Surrogate-model predictions

compound & method & remark & interfacial work of separation [J/m2] \\
\hline
ZrB₁₂(100) (Fm3̄m)/TaB(010) (Cmcm) & ML-estimated r²SCAN+rVV10 & - & 4.86 \\
SrSnO₃(010) (Pnma)/KMgH₃(100) (Pm3̄m) & ML-estimated r²SCAN+rVV10 & - & 1.15 \\
F-43m Li2AgSb(110) on C2/c GdNbO4(110) & ML-estimated r²SCAN+rVV10 & - & 0.98 \\
ZrGe(010) (Pnma)/Na(110) (Im3̄m) & ML-estimated r²SCAN+rVV10 & - & 0.94 \\
ZrS(001) (P4/nmm)/InGaN₂(100) (Pmc2₁) [wurtzite (11-20)] & ML-estimated r²SCAN+rVV10 & this method failed a lab check: work of separation & 0.81 \\
PdCoO₂(0001) (R3̄m)/Fe(110) (Im3̄m) & ML-estimated r²SCAN+rVV10 & - & 5.06 \\
YMg(110) (Pm3̄m)/Ti₂AlN(0001) (P6₃/mmc) & ML-estimated r²SCAN+rVV10 & - & 3.07 \\
Nb₅B₆(010) (Cmmm)/Xe(110) (Fm3̄m) & ML-estimated r²SCAN+rVV10 & this method failed a lab check: work of separation & 0.36 \\
GaAs(110) (F4̄3m)/ZnGeAs₂(110) (I4̄2d) & ML-estimated r²SCAN+rVV10 & - & 1.67 \\
HfN(100) (Fm3̄m)/AgAlTe₂(103) (I4̄2d) & ML-estimated r²SCAN+rVV10 & this method failed a lab check: work of separation & 1.28 \\
HfGe₂(010) (Cmcm)/HoTl(111) (Pm3̄m) & ML-estimated r²SCAN+rVV10 & - & 2.32 \\
ZrO₂(100) (Pca2₁)/KAlF₄(001) (P4/mbm) & ML-estimated r²SCAN+rVV10 & - & 0.25 \\
CoGe₂(110) (Cmce)/AgIn₅Se₈(001) (P4̄2m) & ML-estimated r²SCAN+rVV10 & this method failed a lab check: work of separation & 1.12 \\
FeRh(111) (Pm3̄m)/TaB(001) (Cmcm) & ML-estimated r²SCAN+rVV10 & - & 4.71 \\
Pa-3 RuTe2(110) on Pnnm OsSb2(110) & ML-estimated r²SCAN+rVV10 & - & 1.69 \\
TiC(100) (Fm3̄m)/RbSmS₂(101̄4) (R3̄m) & ML-estimated r²SCAN+rVV10 & this method failed a lab check: work of separation & 0.73 \\
Be(0001) (P6₃/mmc)/GaAs(111)B (F4̄3m) & ML-estimated r²SCAN+rVV10 & this method failed a lab check: work of separation & 1.41 \\
Fm-3m La(110) on F-43m InP(110) & ML-estimated r²SCAN+rVV10 & this method failed a lab check: work of separation & 2.24 \\
SiSe₂(100) (Ibam)/Er₂O₂Se(011̄1) (P3̄m1) & ML-estimated r²SCAN+rVV10 & - & 0.23 \\
Fd-3m Si(100) on I-42d ZnSnP2(100) & ML-estimated r²SCAN+rVV10 & - & 1.55 \\
Nb₂C(100) (Pnma)/CsCuO(010) (Cmcm) & ML-estimated r²SCAN+rVV10 & this method failed a lab check: work of separation & 1.48 \\
FeAs₂(010) (Pnnm)/MoS₂(0001) (P6₃/mmc) & ML-estimated r²SCAN+rVV10 & - & 0.3 \\
Pm-3m TaIr3(100) on P-3m1 SrZn2As2(10-11) & ML-estimated r²SCAN+rVV10 & this method failed a lab check: work of separation & 2.43 \\
LaRh(001) (Cmcm)/RuP₂(010) (Pnnm) & ML-estimated r²SCAN+rVV10 & this method failed a lab check: work of separation & 2.47 \\
Ca₄Bi₂O(001) (I4/mmm)/Sn₂S₃(001) (Pnma) & ML-estimated r²SCAN+rVV10 & - & 0.55 \\
F-43m BAs(111)B on R3m InSe(0001) & ML-estimated r²SCAN+rVV10 & - & 0.34 \\
ScTe(101̄0) (P6₃/mmc)/CoAl(110) (Pm3̄m) & ML-estimated r²SCAN+rVV10 & - & 1.31 \\
C2/m NbSb2(20-1) on R-3m RbTmS2(10-14) & ML-estimated r²SCAN+rVV10 & this method failed a lab check: work of separation & 0.56 \\
Al(110) (Fm3̄m)/ScRh₃(100) (Pm3̄m) & ML-estimated r²SCAN+rVV10 & - & 5.44 \\
Fe₃Si(111) (Fm3̄m)/Fe(110) (Im3̄m) & ML-estimated r²SCAN+rVV10 & - & 4.42 \\
Mg₂Sn(111) (Fm3̄m)/SrMg₂Bi₂(0001) (P3̄m1) & ML-estimated r²SCAN+rVV10 & - & 1.31 \\
HfGe₂(021) (Cmcm)/TiGe₂(111) (Fddd) & ML-estimated r²SCAN+rVV10 & - & 1.55 \\